At the ML-r2SCAN+rVV10 level, the anti-ThCr2Si2-type Gd2BiO2(001)/pyrochlore Bi2Ru2O7(100) interface (remark: this method failed a lab check) shows an ideal work of separation of 3.73 J/m².

According to ML-r²SCAN, a-As38Ge35Te27 (remark: a learned potential made the glass) has an ε(0) of 23.1.

At the ML-r²SCAN level, InMg11Y in C2/m shows an estimated band gap of 0.00 eV.

According to ML-r²SCAN, amorphous SiO2/HfO2 with an oxide layer of 50% Ca and 50% Yb (remark: a learned potential made the glass; this method failed a lab check; the HfO2 is largely crystalline) has a threshold voltage shift ΔVth of -0.602 V.

At the ML-HSE06 level, a-Y2O3-SiO2-Al2O3 (molar ratio 37.2:54:8.8) (remark: a learned potential made the glass) shows an estimated gap with tail states of 5.58 eV.

According to ML-HSE06, a-MgO-La2O3-Nb2O5 (molar ratio 74.2:19.5:6.3) (remark: a learned potential made the glass) has an estimated gap with tail states of 4.67 eV.

At the ML-r2SCAN+rVV10 level, La3BaSbTe3 in R3m shows a free-carrier plasma frequency of 3.18 eV.

According to ML-r2SCAN+rVV10, Fd-3m LaMg2(111) on Pmmn Cu3Sn(001) (remark: this method failed a lab check) has an ideal work of separation of 2.25 J/m².

According to ML-r²SCAN, crystalline MoRe on amorphous ZrO2 with 2 O/nm² between them (remark: a learned potential made the glass) has an ideal work of separation with unrelaxed surfaces of 2.99 J/m².

According to ML-r2SCAN with HSE06 band edges, InGaP2(110) with a TiPt3 overlayer (remark: this method failed a lab check) has an n-type Schottky barrier height of 0.80 eV.

At the ML-RPBE level, the (103) surface of LaPt2Si2 in I4/mmm shows a DFT (RPBE) adsorption energy for H* of -0.20 eV.

At the ML-r2SCAN with HSE06's shift level, a-SiO2-B2O3-SrO (molar ratio 89.1:3.6:7.3) (remark: a learned potential made the glass; this method failed a lab check) shows an estimated optical gap E_opt from Tauc extrapolation of 7.26 eV.

According to ML-r2SCAN+rVV10 with HSE06 band edges, single-layer MoSi2N4 on a TiTe2 electrode (remark: this method failed a lab check) has an n-type Schottky barrier height of 1.36 eV.

According to ML-r²SCAN, CdH2S2O8 in P2_1/c has a me* of 0.57 m_0.

At the ML-HSE06 level, TaV4Te2WSe2S8 in P4mm shows an estimated band gap of 0.00 eV.

According to ML-HSE06, the (011) surface of Ba2Sr2AsPO in Pma2 (from the bulk band edges) has a VBM depth below vacuum of 2.43 eV.